Machine-learning estimates for real and hypothetical materials

ZnBAlO4 in Cmcm by ML-DFT-HSE06 (remark: without LO-TO splitting) → top zone-centre optical mode 1073 1/cm
La2YDySe6 in P2_1/c by ML-r²SCAN+rVV10 (remark: without LO-TO splitting) → top zone-centre optical mode 218 1/cm